ML estimates for real and hypothetical materials (not calculations)

compound  symmetry  functional  result
TiCo4Ni  F-43m  ML-r²SCAN  reflectance at the dip 55.1 %
TaHf2VN  Pccm, #49  ML-r²SCAN  hyperbolic bandwidth 0.000 eV